Surrogate-model predictions

Pt2Si(101)/BaAl2O4(0001); surrogate r²SCAN+rVV10 (remark: this method failed a lab check: work of separation); work of separation 1.22 J/m^2
Fm-3m Co2MnSi(111) on R-3m SmSI(0001); surrogate r²SCAN+rVV10 (remark: this method failed a lab check: work of separation); work of separation 0.57 J/m^2
P63/mmc Co(0001) on I4/mcm Mo2B(211); surrogate r²SCAN+rVV10; work of separation 4.78 J/m^2
KMgH3(110)/orthorhombic CsPbBr3(010); surrogate r²SCAN+rVV10; work of separation 0.64 J/m^2
Sr-terminated SrZrO3(010) covered by Pd(001); surrogate r²SCAN+rVV10 (remark: this method failed a lab check: a work of adhesion's change between two substrates); work of separation 1.3 J/m^2
P4/mmm CoPt(101) on Imma BaAg2(011); surrogate r²SCAN+rVV10; work of separation 2.12 J/m^2
VP(10-10)/SrGa4(112); surrogate r²SCAN+rVV10; work of separation 1.64 J/m^2
P-3m1 Sb2Te(0001) on R-3m Ge4As2Te7(0001); surrogate r²SCAN+rVV10 (remark: this method failed a lab check: work of separation); work of separation 0.36 J/m^2
R3m NiS(11-20) on P4/mmm TaRu(101); surrogate r²SCAN+rVV10; work of separation 3.18 J/m^2
Fm-3m Ag(111) on Fm-3m HfB12(111); surrogate r²SCAN+rVV10; work of separation 2.35 J/m^2
TiO(20-1)/YAg(110); surrogate r²SCAN+rVV10; work of separation 1.86 J/m^2
Nb4AlC3(0001)/hexagonal Co(0001); surrogate r²SCAN+rVV10; work of separation 4.65 J/m^2
Mg(0001)/BaTiF6(11-20); surrogate r²SCAN+rVV10 (remark: this method failed a lab check: work of separation); work of separation 0.48 J/m^2
CoPt(101)/LaNbO4(22-1); surrogate r²SCAN+rVV10 (remark: this method failed a lab check: work of separation); work of separation 1.11 J/m^2
NbB2(10-11)/CoGe2(201); surrogate r²SCAN+rVV10; work of separation 2.69 J/m^2
AuZn(100)/InTaO4(010); surrogate r²SCAN+rVV10 (remark: this method failed a lab check: work of separation); work of separation 1.63 J/m^2